K2RhF6 (P-3m1), (10-10)-oriented surface | ML-r2SCAN meta-GGA | surface energy γ 0.23 J/m2
Mg2BeZnTeS3 (P1), (111) surface | ML-r2SCAN+rVV10 | surface energy γ 0.66 J/m2
Sr2ZnSb2 (Ibam), (010)-oriented surface | ML-r2SCAN meta-GGA | surface energy γ 0.41 J/m2
Ca2Rh3As3 (Immm), (001)-oriented surface | ML-r2SCAN meta-GGA | surface energy γ 0.80 J/m2